## Ti$_6$RhLa$_2$ (space group C2/m)
ML-r²SCAN results
R(450 nm): 55.7 %

## Ba7Cu5Sb4As9 (space group P1)
ML-r²SCAN+rVV10 results
ε″ (interband, 0.75 eV): 10.7

## C3H9Cl3GaSb (space group P-4m2)
ML-r²SCAN and r²SCAN+rVV10 results
real part of the refractive index: 1.72

## CaZrBi (space group I4/mmm)
ML-r²SCAN+rVV10 results
13 component of the elastic stiffness tensor in Voigt notation: 33 GPa